# A fitted model's guesses for known or invented materials

When the Cr5Mo(021) surface (Cmmm, orthorhombic) is calculated with ML-RPBE, the energy of adsorption of OH (GGA-RPBE) is -1.2 eV.